# Machine-learning estimates for possibly hypothetical materials (not simulated directly)

1. WMo2N [P-1, #2]: ML-PBEsol estimated VBM–CBM gap 0.00 eV
2. Mg5Zn4 [I4/m, #87]: ML-r2SCAN estimated VBM–CBM gap 0.00 eV